Values estimated by a neural network (not simulated directly)

At the ML-r2SCAN+rVV10 level, Fm-3m Al(100) on Pnnm Pd2B(010) (remark: this method failed a lab check) shows an interfacial work of separation of 2.96 J/m^2.
According to ML-r²SCAN, the Cu2CdSiS4 (010) surface (Pmn21, orthorhombic) (from the bulk band edges) has an E_vac − E_VBM of 5.26 eV.
According to ML-HSE, a V_Ca center in CaO (P63mc, hexagonal) (remark: further charges may be stable) has an ε(−/0) − Ev of 1.09 eV.
According to ML-r2SCAN+rVV10, I41/amd ZrSiO4(100) on Cmc21 Si2N2O(010) (remark: this method failed a lab check) has an interfacial work of separation of 2.08 J/m^2.